Estimates for ideal, clean interfaces

Pm-3m BaMoO3(110) on Fm-3m Ag(110)
functional: ML-r²SCAN+rVV10
work of separation: 1.02 J/m²

hexagonal Ti2AlC (0001) deposited on cubic CoAl (100)
functional: ML-r²SCAN+rVV10
work of separation: 5.76 J/m²

cubic Co (110) deposited on tetragonal MgF2 (110)
functional: ML-r²SCAN+rVV10
remark: this method failed a lab check: work of separation
work of separation: 0.65 J/m²

cubic Cu (111) deposited on rhombohedral Sr3V2O8 (0001)
functional: ML-r²SCAN+rVV10
remark: this method failed a lab check: work of separation
work of separation: 0.63 J/m²

hexagonal Dy (10-10) deposited on cubic YN (100)
functional: ML-r²SCAN+rVV10
remark: this method failed a lab check: work of separation
work of separation: 1.72 J/m²

cubic YZn (100) deposited on cubic ZnAl2S4 (100)
functional: ML-r²SCAN+rVV10
remark: this method failed a lab check: work of separation
work of separation: 2.43 J/m²

tetragonal Fe2B (101) deposited on rhombohedral Ba3Nb2O8 (01-12)
functional: ML-r²SCAN+rVV10
remark: this method failed a lab check: work of separation
work of separation: 0.72 J/m²

tetragonal Pt3Ge (112) deposited on tetragonal TiAl3 (112)
functional: ML-r²SCAN+rVV10
work of separation: 4 J/m²

hexagonal Ti2AlN (0001) deposited on orthorhombic InS (010)
functional: ML-r²SCAN+rVV10
remark: this method failed a lab check: work of separation
work of separation: 3.89 J/m²

cubic Pt (100) deposited on tetragonal Ta2B (001)
functional: ML-r²SCAN+rVV10
work of separation: 6.66 J/m²

film of Al (111) on Ti2N (101)
functional: ML-r²SCAN+rVV10
remark: this method has passed no lab check, and failed one on pairs that react
work of separation: 2.67 J/m²

orthorhombic InI (010) deposited on tetragonal Ca4Sb2O (001)
functional: ML-r²SCAN+rVV10
work of separation: 0.59 J/m²

Pca21 ZrO2(100) on P42/mcm AgTaF6(001)
functional: ML-r²SCAN+rVV10
work of separation: 0.92 J/m²

film of V (110) on PtSi (011)
functional: ML-r²SCAN+rVV10
remark: this method has passed no lab check, and failed one on pairs that react
work of separation: 3.99 J/m²

P63/mmc Mo2GaC(0001) on Cmcm Pd3Te2(010)
functional: ML-r²SCAN+rVV10
work of separation: 3.44 J/m²

cubic GaAs (100) deposited on tetragonal Si3Ge (210) [diamond structure (310)]
functional: ML-r²SCAN+rVV10
work of separation: 1.95 J/m²